Neural-network predictions for possibly hypothetical materials (not calculations)

Li3In(PO4)2 [C2/m, #12] by ML-r2SCAN meta-GGA -> static dielectric constant 8.5
WMo3S8 [P-6m2, #187] by ML-r²SCAN and r²SCAN+rVV10 -> static dielectric constant 11.2
LiNbO2 [P63/mmc, #194] by ML-r²SCANh -> static dielectric constant 14.4
Ac2O2(SO4) [C2/c] by ML-r2SCAN meta-GGA -> static dielectric constant 14.1